Estimated by a model fitted to DFT

{"compound": "InP", "system": "F_P–Cᵢ complex", "method": "ML-DFT-HSE06", "binding energy (> 0 is attractive) for F_P⁺ + Cᵢ⁰ → (F_P-Cᵢ)⁺ [eV]": 1.92}
{"compound": "monoclinic ZrO₂", "space_group": "P2₁/c, #14", "system": "As_Zr–C_O complex", "method": "surrogate DFT-HSE06", "remark": "shallow levels aren't counted", "(5+/3+) charge transition level above the VBM [eV]": 2.27}
{"compound": "SiC", "space_group": "P6₃mc, #186", "system": "diffusion of the O_C-V_C complex, 4H, -1 charge state", "method": "ML-DFT-r2SCAN", "migration barrier [eV]": 3.47}
{"compound": "GaN", "system": "Sr_Ga–Nᵢ complex", "method": "ML-estimated DFT-HSE06", "binding energy (> 0 is attractive) for Fermi level at the conduction band minimum [eV]": -0.24}
{"compound": "h-BN", "space_group": "P63/mmc", "system": "P on B's site next to interstitial vanadium (V, which isn't a vacancy)", "method": "ML-estimated DFT-HSE06", "binding energy (> 0 is attractive) for P_B⁺ + vanadiumᵢ⁺ → (P_B-vanadiumᵢ)²⁺ [eV]": 0.19}
{"compound": "MgO", "space_group": "Fm-3m", "system": "Ga on Mg's site next to Sb on Mg's site", "method": "ML-estimated DFT-HSE06", "binding energy (> 0 is attractive) for Ga_Mg⁺ + Sb_Mg³⁺ → (Ga_Mg-Sb_Mg)⁴⁺ [eV]": -1.09}
{"compound": "Y₂O₃", "space_group": "Ia3̄, #206", "system": "Asᵢ diffusion, bixbyite, +1 charge state", "method": "ML-estimated DFT-r2SCAN", "migration barrier [eV]": 1.15}
{"compound": "monoclinic HfO₂", "system": "Ag_Hf–Y_Hf complex", "method": "surrogate DFT-HSE06", "remark": "shallow levels aren't counted", "(+/0) charge transition level above the VBM [eV]": 0.4}